Output of a DFT surrogate.

ML-r²SCAN gives the Ba9 Cs3 Ge6 I1 O26(001) surface (No. 36) an E_surf of 0.49 J m⁻². ML-r²SCAN gives CaTi2WO8 (R3m) a predicted band gap Eg of 2.61 eV. ML-r2SCAN with HSE06 band edges predicts that F on Se's site in Cu3VSe4 (P-43m) (in the growth that favours it most) (remark: further charges may be stable) has a ΔHf (EF = E_VBM + Eg/2) of 1.88 eV. ML-r2SCAN+rVV10 predicts that a single Nb ↔ S site swap in niobium monosulfide (No. 12) (charge: 0) has an E_f (close antisite pair) of 5.33 eV.